Task: estimate the ML-r2SCAN result for amorphous Fe33Co32B35 (at.%) (remark: a learned potential made the glass).
Answer: formation energy -0.04 eV/atom

Q: What does ML-r2SCAN+rVV10 give for amorphous (ZnO)0.717(P2O5)0.156(SiO2)0.127 (remark: a learned potential made the glass)?
A: The formation energy is -2.15 eV/atom.

Q: What does ML-r2SCAN+rVV10 give for amorphous Ta0.87Y0.13O1.16N0.81 (remark: a learned potential made the glass)?
A: The formation energy is -2.40 eV/atom.

Task: estimate the ML-r2SCAN result for amorphous Fe50Ni22B28 (at.%) (remark: a learned potential made the glass).
Answer: formation energy -0.03 eV/atom

Q: What does ML-r2SCAN+rVV10 give for amorphous Ge34Si20Te15S31 (at.%) (remark: a learned potential made the glass)?
A: The formation energy is -0.17 eV/atom.

Task: estimate the ML-r2SCAN+rVV10 result for amorphous (Ga2O3)0.293(SiO2)0.571(Nb2O5)0.136 (remark: a learned potential made the glass).
Answer: formation energy -2.55 eV/atom

Task: estimate the ML-r2SCAN+rVV10 result for amorphous (SiO2)0.805(La2O3)0.109(B2O3)0.04(MgO)0.046 (remark: a learned potential made the glass).
Answer: formation energy -3.11 eV/atom

Task: estimate the ML-r2SCAN result for amorphous Ti32Si50Zr18 (remark: a learned potential made the glass).
Answer: formation energy -0.54 eV/atom